Machine-learning estimates for known or invented materials (not first-principles results)

Formula, Symmetry, System, Functional, Remark, Result
BaCo on amorphous HfO2, -, -, ML-r2SCAN, a learned potential made the glass, unrelaxed interfacial separation energy per unit area 2.18 J m⁻²
Ta2AlC in contact with β-Ga2O3(100), -, -, ML-r2SCAN, -, interface energy -1.23 J m⁻²
a-Ge56Ga17Se27, -, -, ML-r²SCAN+rVV10, a learned potential made the glass, mass density 5.07 g/cm³
monoclinic Cu2Te3(3 1 0), C2/m, -, ML-r²SCAN+rVV10, -, surface energy per unit area 0.33 J m⁻²
Mg3Hg3Te6S2, Cc, at 300 K, ML-r²SCAN+rVV10, -, lattice contribution to thermal conductivity in the isotopically pure limit 0.51 W/mK
tetragonal AuGa2I19La2, I41/amd, -, ML-r²SCAN+rVV10, -, electron effective mass 1.68 m0
half-Heusler AsLiMn(3 3 1), -, -, ML-r²SCAN+rVV10, -, surface energy per unit area 0.91 J m⁻²
trigonal CsNiSbTe3, P3m1, -, ML-r²SCAN+rVV10, -, estimated band gap 0.38 eV
amorphous SiO2/HfO2 stack with an oxide layer whose cations are 75% barium and 25% tantalum, -, -, ML-r2SCAN, a learned potential made the glass; this method failed a lab check; the HfO2 is largely crystalline, threshold voltage shift -1.123 V
monoclinic Bi2O5Sr2(1 0 0), P21/c, -, an ML model of the study of adsorption in HSE06 (starting from r²SCAN's structures), -, ΔE_H* (HSE06) 0.38 eV
hexagonal Li2N, P6/mmm, "neutral Vac(N) defect, N-rich conditions", ML-r2SCAN, -, energy of formation 1.67 eV
monoclinic Bi2Ga3Ru8Sc3(1 0 1), C2/m, -, ML-PBEsol, -, work function Φ 4.16 eV